Rough figures, taken from calculations and perturbed at random.

Checked the approximate DFT-r2SCAN segregation energy (from the interior of Si0.75Ge0.25) for Mg in place of Ge or Si at the interface of Si on Si0.75Ge0.25(001) (0.83×10¹⁴ per cm²) (remark: the alloy is an ordered stand-in) and got 0.0 eV.
Density functional theory with approximate DFT-r2SCAN puts the segregation energy (from the interior of InP) for Se in place of As or P at the interface of In0.5Al0.5As on InP(001) (0.72×10¹⁴ per cm²) at 0.01 eV.
For a system consisting of the GaP/Si(001) heterojunction with H incorporated interstitially at the interface (impurity sheet density 1.69×10¹⁴ cm⁻²), the approximate DFT-r2SCAN segregation energy (from the interior of GaP) is about -0.41 eV.
Evaluating the segregation energy (from the interior of Si) for Al incorporated on Ge or Si sites at the boundary between the Ge layer and the underlying Si(001) (impurity sheet density 1.69×10¹⁴ cm⁻²) with approximate DFT-HSE06 gives -0.6 eV.
Our approximate DFT-HSE06 estimate of the segregation energy (from the interior of GaAs) for interfacial Fe occupying Al or Ga lattice sites in the AlAs/GaAs(001) heterostructure (impurity sheet density 1.56×10¹⁴ cm⁻²) is 0.00 eV.
For reference, the approximate DFT-r2SCAN segregation energy (from the interior of Si0.25Ge0.75) for P substituting for Ge or Si at the interface of Ge grown on Si0.25Ge0.75(001) (impurity sheet density 0.79×10¹⁴ cm⁻²) (remark: the alloy is an ordered stand-in) is -0.07 eV.
This section concerns Cu as an interstitial at the interface of AlAs on GaAs(001) (1.56×10¹⁴ per cm²), whose segregation energy (from the interior of GaAs) in approximate DFT-r2SCAN is -0.2 eV.
Property: segregation energy (from the interior of Si0.75Ge0.25); system: the Si0.75Ge0.25/Si(001) heterojunction with Ga on an interfacial Ge or Si site (impurity sheet density 1.69×10¹⁴ cm⁻²) (remark: the alloy is an ordered stand-in); approximate DFT-HSE06 value: 0.04 eV.
Note on bismuth occupying the arsenic site at the boundary between the In0.5Al0.5As layer and the underlying In0.5Ga0.5As(001) (impurity sheet density 0.72×10¹⁴ cm⁻²): segregation energy (from the interior of In0.5Al0.5As) with approximate DFT-r2SCAN is about -0.21 eV.
For reference, the approximate DFT-r2SCAN segregation energy (from the interior of Al0.25Ga0.75N) for Bi in place of N at the interface of Al0.25Ga0.75N on GaN(0001) (2.85×10¹⁴ per cm²) is -0.44 eV.
